A fitted model's guesses (not calculations).

NbTa3Mo4 in P4/mmm by ML-r²SCAN -> elastic constant (C12) 161 GPa
YSn2 in Cmmm by ML-r²SCAN -> elastic constant (C12) 39 GPa
TiZrSrO5 in P-1 by ML-r²SCAN -> strongest infrared line 412 cm-1
PtLa2Ba in R3m by ML-r²SCAN -> cohesive energy 4.5 eV/atom